Estimated by a model fitted to DFT

With ML-estimated r²SCAN+rVV10, we obtain for VH2 (111) covered by YGa2 (10-11) a W_sep of 1.87 J/m^2.
Calculations on an Ag (001) coating on Ta2Si (112) with ML-estimated r²SCAN+rVV10 (remark: this method has passed no lab check, and failed one on pairs that react) yield a W_sep of 2.64 J/m^2.
With ML-estimated r²SCAN+rVV10, we obtain for a Ni (001) coating on Y2Si2O7 (110) (remark: this method failed a lab check: a work of adhesion's change between two substrates) a W_sep of 1.36 J/m^2.
Calculations on a Cd (0001) coating on C49-type TiSi2 (001) with ML-estimated r²SCAN+rVV10 (remark: this method has passed no lab check, and failed one on pairs that react) yield a W_sep of 1.29 J/m^2.
With ML-estimated r²SCAN+rVV10, we obtain for Ni2Ge (100) covered by BaAg5 (10-10) a W_sep of 1.86 J/m^2.
Calculations on CaF2 (110) covered by YGe (010) with ML-estimated r²SCAN+rVV10 (remark: this method failed a lab check: work of separation) yield a W_sep of 1.12 J/m^2.
With ML-estimated r²SCAN+rVV10, we obtain for HgCdO2 (100) covered by FeRh (100) (remark: this method failed a lab check: work of separation) a W_sep of 3.3 J/m^2.
Calculations on BaMoO3 (100) covered by Ta3B2 (100) with ML-estimated r²SCAN+rVV10 yield a W_sep of 3.51 J/m^2.
With ML-estimated r²SCAN+rVV10, we obtain for Ir (110) covered by TaIrTe4 (001) a W_sep of 1.88 J/m^2.
Calculations on MgCl2 (0001) covered by TbVO4 (100) with ML-estimated r²SCAN+rVV10 yield a W_sep of 0.3 J/m^2.
With ML-estimated r²SCAN+rVV10, we obtain for NiO (100) covered by BeTe (110) a W_sep of 0.57 J/m^2.
With ML-estimated r²SCAN+rVV10, we obtain for LaSeF (10-12) covered by Cr (111) (remark: this method failed a lab check: work of separation) a W_sep of 1.43 J/m^2.
Calculations on HfTe2 (0001) covered by BaMoO3 (111) with ML-estimated r²SCAN+rVV10 yield a W_sep of 1.01 J/m^2.
With ML-estimated r²SCAN+rVV10, we obtain for P63mc BeO(11-20) on Fm-3m PbTe(110) a W_sep of 0.41 J/m^2.
Calculations on InBO3 (10-14) covered by CoGe (100) with ML-estimated r²SCAN+rVV10 (remark: this method failed a lab check: work of separation) yield a W_sep of 0.92 J/m^2.
Calculations on YTaO4 (001) covered by MoN (11-20) with ML-estimated r²SCAN+rVV10 (remark: this method failed a lab check: work of separation) yield a W_sep of 2.75 J/m^2.